Estimated by a model fitted to DFT

estimated r²SCAN+rVV10 gives P63/mmc Ru(0001) on C2/m Ni3Sn4(100) a work of interfacial separation of 3.16 J/m².